A fitted model's guesses for materials that may not exist (not first-principles results)

ML-r²SCAN+SOC predicts that trigonal Ag2TeBr6 (P-31m, #162) has a SOC-induced spin-splitting parameter α (conduction band) of 0.0000 eV Å.
ML-r²SCAN+rVV10 gives NaTl4In5S10 (R-3m) a cohesive energy of 3.46 eV atom⁻¹.
ML-r2SCAN gives trigonal CrLiRbO4 (P31c, #159) a highest long-wavelength LO phonon frequency ω_LO of 986 cm⁻¹.
ML-r2SCAN gives Sc2Hf (I4/mmm) a mean atomic volume of 24.0 Å3/atom.
ML-r2SCAN gives tetragonal Ta2CaNa2O7 (I4/mmm, #139) a Debye temperature T_D of 476 K.
ML-HSE06 predicts that the (110) surface of monoclinic NiFeO3 (P2_1/m, #11) (from the bulk band edges) has an EA of 5.49 eV.
ML-r2SCAN predicts that rhombohedral TiCr3Cu2S8 (R-3m, #166) has a magnitude of the spin polarisation P at the Fermi energy of 64.1 %.
ML-r2SCAN gives K3Li4Ag2B3O9 (Pca21) a widest gap in the phonon density of states of 208 cm⁻¹.
ML-r²SCAN shifted to the HSE06 gap predicts that rhombohedral Pt3Mn2HfC18N18 (R3m, #160) has a direct absorption edge (α = 1 μm⁻¹) of 4.27 eV.
ML-r2SCAN predicts that monoclinic Pd3NiAlMg6 (C2/m, #12) has a minimum unscreened plasma frequency of 4.91 eV.
ML-HSE06 predicts that monoclinic SbTa3O9 (P2_1/m, #11) has a high-frequency polarizability α_∞ of 22.3 Å³ per formula unit.
ML-r²SCAN+U and HSE06 predicts that monoclinic VInSbO6 (C2/c, #15) has a refractive index anisotropy (Δn) of 0.252.
ML-r2SCAN predicts that tetragonal Ga2RhCu4Mg (P4/mmm, #123) has a reflectivity (650 nm) of 61.4 %.
ML-r2SCAN predicts that Cs3PaU2O9 (C2) has a saturation magnetization of 0.024 T.
ML-r2SCAN gives Sc2AuCu7 (P-4m2) a Fermi-level density of states g(E_F) in the presence of SOC of 0.485 per eV per atom.
ML-r2SCAN predicts that hexagonal VTaCs2N4 (P6_322, #182) (at T = 300 K) has a frequency ω at which the normalized cumulative κ_L reaches 50% of 102 cm⁻¹.
ML-r2SCAN gives orthorhombic NbScB2 (Amm2, #38) a stiffness coefficient c44 of 172.8 GPa.
ML-r2SCAN predicts that tetragonal Rh5Pd10Ga9Zr15Y6 (P4/mmm, #123) has a daylight transmission at 10 nm thickness of 21.5 %.
ML-r2SCAN gives tetragonal Pd8Sn7Ga5In5La2N4 (P4/nmm, #129) a stiffness coefficient c66 of 42.3 GPa.
ML-r²SCAN+rVV10 gives orthorhombic La3SCl3 (Pmna, #53) a cohesive energy of 5.21 eV atom⁻¹.
ML-HSEsol gives triclinic RhVO4 (P-1, #2) an estimated minimum vertical gap between the valence and conduction bands of 2.16 eV.
ML-r²SCAN+U shifted to the HSE06 gap predicts that orthorhombic RhSmZnO4 (Imma, #74) has a birefringence at 589 nm of 0.124.
ML-r²SCAN+U shifted to the HSE06 gap predicts that monoclinic CaFeNO4F2 (P2_1/c, #14) has a long-wavelength refractive index of 1.72.
ML-r2SCAN gives tetragonal Pd9Nb2Sb (P4/mmm, #123) a g(E_F) of 0.550 per eV per atom.
ML-r2SCAN predicts that tetragonal Zn2MgLi4S5 (P-4m2, #115) has a r²SCAN energy gap without spin-orbit interaction of 3.33 eV.
ML-r2SCAN predicts that tetragonal CdKCsF4 (I4mm, #107) has an electron effective mass along c of 0.64 m₀.
ML-r2SCAN gives tetragonal Pd2VNb (P4/mmm, #123) a P(E_F) of 2 %.
ML-r2SCAN gives hexagonal Zr2BSe (P6_3/mmc, #194) a net magnetic moment μ of 0.000 μB per atom.
ML-HSE06+SOC gives SiGe (Ge fraction 0.75)/SiGe (Ge fraction 0.34375) grown on Si0.75Ge0.25(001) an estimated energy gap of Si0.65625Ge0.34375 of 0.99 eV.
ML-r2SCAN gives monoclinic Ga4Mg6LaGe4 (C2, #5) a stiffness coefficient c12 of 38 GPa.
ML-r²SCAN+rVV10 predicts that tetragonal ReIrBa2C (P4/mmm, #123) has a reflectance at the local minimum of the reflection spectrum of 35.8 %.
ML-r²SCAN+rVV10 predicts that trigonal Ca2SrSe3 (P-3m1, #164) has an estimated minimum vertical gap between the valence and conduction bands of 3.27 eV.